single-layer MoSSe (Se side down)/VTe<sub>2</sub> was studied in ML-r2SCAN+rVV10 with HSE06 band edges (remark: this method failed a lab check), where its electron barrier equals 1.2 eV.